Output of a DFT surrogate (not first-principles results):

formula & theory & remark & electron barrier [eV] \\
\hline
I4/mmm La2BiO2(101) on P63mc AlN(0001)A, fit 2 & ML-r2SCAN+rVV10 with HSE06 band edges & this method failed a lab check & 2.51 \\
R-3c Ti2O3(0001) on Pnma Ca2Ge(100) & ML-r2SCAN+rVV10 with HSE06 band edges & this method failed a lab check & 0.54 \\
ZrSe$_3$(001) (P2$_1$/m) covered by Ag(100) (Fm-3m) & ML-r2SCAN+rVV10 with HSE06 band edges & this method failed a lab check & 0.23 \\
CdF$_2$(111) (Fm-3m) covered by YMg(110) (Pm-3m) & ML-r2SCAN+rVV10 with HSE06 band edges & this method failed a lab check & 0.04 \\
Pnnm CuSe2(010) on P63/mmc MoS2(0001) & ML-r2SCAN+rVV10 with HSE06 band edges & this method failed a lab check & 0.91 \\
P-6m2 TaN(10-10) on Cm AlGa3N4(010) [wurtzite (11-20)] & ML-r2SCAN+rVV10 with HSE06 band edges & this method failed a lab check & 1.59 \\
LaBr$_3$(10-10) (P6$_3$/m) covered by LaSb(100) (Fm-3m) & ML-r2SCAN+rVV10 with HSE06 band edges & this method failed a lab check & 0.86 \\
SrO(100) (Fm-3m) covered by BaMoO$_3$(100) (Pm-3m) & ML-r2SCAN+rVV10 with HSE06 band edges & this method failed a lab check & 1.38 \\
InGaO$_3$(0001) (P6$_3$/mmc) covered by HoMg(110) (Pm-3m) & ML-r2SCAN+rVV10 with HSE06 band edges & this method failed a lab check; 4f levels left out & -0.49 \\
SrS(100) (Fm-3m) covered by Mo(111) (Im-3m) & ML-r2SCAN+rVV10 with HSE06 band edges & this method failed a lab check & 0.46 \\
BaMg$_2$P$_2$(10-11) (P-3m1) covered by Tb(10-10) (P6$_3$/mmc) & ML-r2SCAN+rVV10 with HSE06 band edges & this method failed a lab check; 4f levels left out & 0.06 \\
Pm-3m PrCd(100) on Pm-3m SrTiO3(110) & ML-r2SCAN+rVV10 with HSE06 band edges & this method failed a lab check; 4f levels left out & 0.07 \\
BaB$_2$Se$_6$(001) (Cmce) covered by RuB$_2$(001) (Pmmn) & ML-r2SCAN+rVV10 with HSE06 band edges & this method failed a lab check & 1.17 \\
Ca$_2$SnO$_4$(111) (Pbam) covered by TiRu(100) (Pm-3m) & ML-r2SCAN+rVV10 with HSE06 band edges & this method failed a lab check & 0.46 \\
TiO$_2$(100) (P4$_2$/mnm) covered by TbZn(110) (Pm-3m) & ML-r2SCAN+rVV10 with HSE06 band edges & this method failed a lab check; 4f levels left out & 0.45 \\
Cs$_2$HgO$_2$(001) (I4/mmm) covered by BaAg$_5$(10-10) (P6/mmm) & ML-r2SCAN+rVV10 with HSE06 band edges & this method failed a lab check & 0.74 \\
C2/m CuAl(10-1) on P63/mmc BN(0001), fit 2 & ML-r2SCAN+rVV10 with HSE06 band edges & this method failed a lab check & 2.37 \\
NdOBr(001) (P4/nmm) covered by VH$_2$(111) (Fm-3m) & ML-r2SCAN+rVV10 with HSE06 band edges & this method failed a lab check; 4f levels left out & 1.81 \\
GdScO$_3$(001) (Pnma) covered by TiSi$_2$(001) (Fddd) & ML-r2SCAN+rVV10 with HSE06 band edges & this method failed a lab check; 4f levels left out & 2.47 \\
Mg$_2$Si(111) (Fm-3m) covered by LuIr$_2$(110) (Fd-3m) & ML-r2SCAN+rVV10 with HSE06 band edges & this method failed a lab check & 0.15 \\
SrIn$_2$P$_2$(0001) (P6$_3$/mmc) covered by Ti(0001) (P6$_3$/mmc), fit 2 & ML-r2SCAN+rVV10 with HSE06 band edges & this method failed a lab check & 0.89 \\
P63/mmc Cr2AlC(0001) on Cmce Bi2TeO6(010) & ML-r2SCAN+rVV10 with HSE06 band edges & this method failed a lab check & 0.31 \\
Cmcm TiSi2(021) on F-43m CdTe(110) & ML-r2SCAN+rVV10 with HSE06 band edges & this method failed a lab check & 0.07 \\
Pm-3m ThRh3(100) on C2/m Lu2Si2O7(110) & ML-r2SCAN+rVV10 with HSE06 band edges & this method failed a lab check & 2.30 \\
PbS(111) (Fm-3m) covered by TiGa$_3$(001) (I4/mmm) & ML-r2SCAN+rVV10 with HSE06 band edges & this method failed a lab check & -0.13 \\
P63/mmc Ti2GaN(0001) on P-3m1 Rb2PtC2(10-10) & ML-r2SCAN+rVV10 with HSE06 band edges & this method failed a lab check & 1.39 \\
P63/mmc MnAs(10-10) on P21/c Ca3WO6(001) & ML-r2SCAN+rVV10 with HSE06 band edges & this method failed a lab check & 0.89 \\
HgCdTe$_2$(001) (P-4m2) [zincblende (100)] covered by PdHg(111) (P4/mmm) & ML-r2SCAN+rVV10 with HSE06 band edges & this method failed a lab check & -0.15 \\
Pm-3m Ti3AlN(100) on Pnma InScO3(100) & ML-r2SCAN+rVV10 with HSE06 band edges & this method failed a lab check & 0.68 \\
BaO(100) (Fm-3m) covered by AlTi$_4$N$_3$(0001) (P6$_3$/mmc) & ML-r2SCAN+rVV10 with HSE06 band edges & this method failed a lab check & 0.10 \\
CaHI(001) (P4/nmm) covered by ScAl$_3$(110) (Pm-3m) & ML-r2SCAN+rVV10 with HSE06 band edges & this method failed a lab check & 0.50 \\
Cmcm LaRh(001) on I4/mcm BaTe2(112), fit 2 & ML-r2SCAN+rVV10 with HSE06 band edges & this method failed a lab check & 0.45 \\